Estimates from a network trained on simulations for materials that may not exist

Task: estimate the ML-DFT (r2SCAN) result for orthorhombic Y6Au5Ga in Immm, No. 71.
Answer: bare intraband plasma frequency ħω_p 3.85 eV

Task: estimate the ML-DFT (r2SCAN) result for rhombohedral V2MoS6 in R-3m, No. 166.
Answer: bare intraband plasma frequency ħω_p 1.73 eV

Task: estimate the ML-DFT (r2SCAN) result for CrPd9Cu2 in P4/mmm.
Answer: bare intraband plasma frequency ħω_p 4.24 eV

Q: What does ML-DFT (r2SCAN) give for tetragonal CaZrPd2 in P4/mmm, No. 123?
A: The bare intraband plasma frequency ħω_p is 4.70 eV.

Task: estimate the ML-DFT (r2SCAN) result for tetragonal BaMgRh2O2 in I4_1/amd, No. 141.
Answer: bare intraband plasma frequency ħω_p 4.02 eV

Task: estimate the ML-DFT (r2SCAN) result for Ca5In4Ga2Fe6Co in Immm.
Answer: bare intraband plasma frequency ħω_p 2.83 eV

Q: What does ML-DFT (r2SCAN) give for tetragonal Ca3Pd12In in P4/mmm, No. 123?
A: The bare intraband plasma frequency ħω_p is 3.68 eV.

Q: What does ML-DFT (r2SCAN) give for YMo3 in Immm?
A: The bare intraband plasma frequency ħω_p is 5.17 eV.

Q: What does ML-DFT (r2SCAN) give for tetragonal Y2ScMg3 in P4/mmm, No. 123?
A: The bare intraband plasma frequency ħω_p is 3.48 eV.

Task: estimate the ML-DFT (r2SCAN) result for orthorhombic LaCu2Al3 in Cmcm, No. 63.
Answer: bare intraband plasma frequency ħω_p 2.69 eV

Q: What does ML-DFT (r2SCAN) give for Ca3MgCo2Au2 in R3m?
A: The bare intraband plasma frequency ħω_p is 2.98 eV.

Q: What does ML-DFT (r2SCAN) give for cubic CuCd4S8 in F-43m, No. 216?
A: The bare intraband plasma frequency ħω_p is 1.82 eV.

Q: What does ML-DFT (r2SCAN) give for ScV2Zr3 in P-62m?
A: The bare intraband plasma frequency ħω_p is 2.08 eV.

Q: What does ML-DFT (r2SCAN) give for monoclinic Ca3Mg7In4 in C2/m, No. 12?
A: The bare intraband plasma frequency ħω_p is 3.64 eV.

Task: estimate the ML-DFT (r2SCAN) result for tetragonal RuCr4Pt5 in P4/mmm, No. 123.
Answer: bare intraband plasma frequency ħω_p 4.29 eV

Task: estimate the ML-DFT (r2SCAN) result for monoclinic Np3BiS2 in C2/c, No. 15.
Answer: bare intraband plasma frequency ħω_p 1.71 eV

Q: What does ML-DFT (r2SCAN) give for ZnRu2Pt3 in I-43d?
A: The bare intraband plasma frequency ħω_p is 4.68 eV.

Q: What does ML-DFT (r2SCAN) give for monoclinic Ca3Pd2Ir2 in C2/m, No. 12?
A: The bare intraband plasma frequency ħω_p is 3.16 eV.

Task: estimate the ML-DFT (r2SCAN) result for YbPtAl in I4/mmm.
Answer: bare intraband plasma frequency ħω_p 3.40 eV

Task: estimate the ML-DFT (r2SCAN) result for Au4PdCu2 in R-3m.
Answer: bare intraband plasma frequency ħω_p 7.18 eV

Task: estimate the ML-DFT (r2SCAN) result for orthorhombic Y7Mg2Zn7Te4Pd2 in Pmc2_1, No. 26.
Answer: bare intraband plasma frequency ħω_p 2.51 eV

Task: estimate the ML-DFT (r2SCAN) result for orthorhombic YZnCu10 in Pmmm, No. 47.
Answer: bare intraband plasma frequency ħω_p 5.56 eV

Q: What does ML-DFT (r2SCAN) give for tetragonal AlGaP10Pd3 in P4/nmm, No. 129?
A: The bare intraband plasma frequency ħω_p is 2.56 eV.

Q: What does ML-DFT (r2SCAN) give for Ca5In3Ag7RhAu2 in R3m?
A: The bare intraband plasma frequency ħω_p is 4.16 eV.

Task: estimate the ML-DFT (r2SCAN) result for monoclinic CaLaNiIr in P2, No. 3.
Answer: bare intraband plasma frequency ħω_p 1.75 eV

Q: What does ML-DFT (r2SCAN) give for orthorhombic Zr15Ta6Cu4Pd18Pt in Amm2, No. 38?
A: The bare intraband plasma frequency ħω_p is 2.67 eV.

Q: What does ML-DFT (r2SCAN) give for orthorhombic BaCaMg6 in Amm2, No. 38?
A: The bare intraband plasma frequency ħω_p is 3.58 eV.

Task: estimate the ML-DFT (r2SCAN) result for MgZnGa6Pd8 in C2/m.
Answer: bare intraband plasma frequency ħω_p 6.46 eV

Task: estimate the ML-DFT (r2SCAN) result for cubic ReFeCoZn in F-43m, No. 216.
Answer: bare intraband plasma frequency ħω_p 3.03 eV

Task: estimate the ML-DFT (r2SCAN) result for orthorhombic BaSr2Ca6Bi6S14N7 in Pmmm, No. 47.
Answer: bare intraband plasma frequency ħω_p 2.03 eV

Task: estimate the ML-DFT (r2SCAN) result for Heusler ErPd2In.
Answer: bare intraband plasma frequency ħω_p 6.10 eV

Task: estimate the ML-DFT (r2SCAN) result for LaPtPd2 in I4/mmm.
Answer: bare intraband plasma frequency ħω_p 4.27 eV